Estimated by a model fitted to DFT

Task: estimate the estimated DFT-HSE06 result for C on Hf's site next to interstitial Cr in HfO2 (Pca21) (remark: shallow levels aren't counted).
Answer: transition level above valence band (-3/-4) 5.04 eV

Q: What does ML-predicted DFT-HSE06 give for the Ga(O)-N(O) complex in theta-Al2O3 (remark: shallow levels aren't counted)?
A: The transition level above valence band (+2/0) is 3.19 eV.

Q: What does estimated DFT-HSE06 give for the Ga(Si)-Se(Si) complex in 4H-SiC (remark: shallow levels aren't counted)?
A: The transition level above valence band (0/-1) is 2.62 eV.

Task: estimate the ML-predicted DFT-HSE06 result for the C(Zr)-Zr(i) complex in monoclinic ZrO2 (remark: shallow levels aren't counted).
Answer: transition level above valence band (+2/0) 3.51 eV